Values estimated by a neural network for real and hypothetical materials (not simulated directly).

LaCo2AlO5 in P4/n, O vacancy (VO), in the growth that favours it most by ML-r²SCAN with HSE06 band edges (remark: further charges may be stable) => formation energy with Fermi level in mid gap 1.99 eV
GaAlSeS in R3m, Ga vacancy (VGa), in the growth that favours it most by ML-r²SCAN with HSE06 band edges (remark: further charges may be stable) => formation energy with Fermi level in mid gap 1.58 eV
lithium metaniobate in R3c, Cl incorporated on the O sublattice (ClO), in the growth that favours it most by ML-r²SCAN with HSE06 band edges (remark: further charges may be stable) => formation energy with Fermi level in mid gap 0.70 eV
KSi2P3 in C2/c, In incorporated on the Si sublattice (InSi) by an ML model of the study of a defect (r²SCAN, against HSE06's band edges) (remark: further charges may be stable) => defect's formation energy in mid-gap, under the growth that favours it 1.00 eV
Ba2CrO5 in C2/m, La incorporated on the Ba sublattice (LaBa) by an ML model of the study of a defect (r²SCAN, against HSE06's band edges) (remark: further charges may be stable) => defect's formation energy in mid-gap, under the growth that favours it -0.55 eV
AgMg2InSe4 in I-42m, Sr on Se's site, in the growth that favours it most by ML-r²SCAN+rVV10 with HSE06 band edges (remark: further charges may be stable) => formation energy with Fermi level in mid gap 3.65 eV
MoSeS in P63mc, Nb on Mo's site, in the growth that favours it most by ML-r²SCAN+rVV10 with HSE06 band edges (remark: further charges may be stable) => formation energy with Fermi level in mid gap -0.35 eV
Li6Cd3Sn3Ge2S18 in I-4, S vacancy (VS), in the growth that favours it most by ML-r²SCAN with HSE06 band edges (remark: further charges may be stable) => formation energy with Fermi level in mid gap 0.64 eV
Ca2Ta2O7 in Cmc21, interstitial Ca, in the growth that favours it most by ML-r²SCAN with HSE06 band edges (remark: further charges may be stable) => formation energy with Fermi level in mid gap -0.93 eV
CaY2O4 in Fd-3m, F on O's site, in the growth that favours it most by ML-r²SCAN with HSE06 band edges (remark: further charges may be stable) => formation energy with Fermi level in mid gap -1.18 eV
Cu2CdSiSe4 in I-42m, H at an interstitial site (H(i)) by an ML model of the study of a defect (r²SCAN, against HSE06's band edges) (remark: further charges may be stable) => defect's formation energy in mid-gap, under the growth that favours it 1.80 eV
Cd2TeSe in P3m1, Te vacancy, in the growth that favours it most by ML-r²SCAN+rVV10 with HSE06 band edges (remark: further charges may be stable) => formation energy with Fermi level in mid gap 1.12 eV